# Estimates from a network trained on simulations (not simulated directly)

Formula	Symmetry	Theory	Result
Y16Zr7Sc8InBi16	I4mm	ML-DFT-r2SCAN	estimated band gap with SOC 0.00 eV
InGe2Te	P-3m1	ML-r2SCAN+rVV10 shifted to the HSE06 gap	long-wavelength index of refraction 3.50
Nb12IrSn3	Pmmm	ML-DFT-r2SCAN	spin-wave bandwidth 121 meV
Sc6Hf4C8Bi	P2_1/m	ML-DFT-r2SCAN	interband contribution to ε2 at 0.5 eV 25.4